Learned estimates of DFT results for materials that may not exist:

| Compound | Method | Remark | Electron barrier [eV] |
|---|---|---|---|
| tetragonal MoSi$_2$(001) deposited on rhombohedral Ga$_2$O$_3$(0001) | ML-r2SCAN+rVV10 with HSE06 band edges | this method failed a lab check | 0.76 |
| P6/mmm TaB2(10-12) on P63/mmc ScAl3C3(0001) | ML-r2SCAN+rVV10 with HSE06 band edges | this method failed a lab check | 0.52 |
| hexagonal Zr$_5$Ge$_3$(0001) deposited on orthorhombic YAlO$_3$(001) | ML-r2SCAN+rVV10 with HSE06 band edges | this method failed a lab check | 2.81 |
| P42/mnm RuO2(100) on P-3m1 BaMg2As2(0001) | ML-r2SCAN+rVV10 with HSE06 band edges | this method failed a lab check | 1.14 |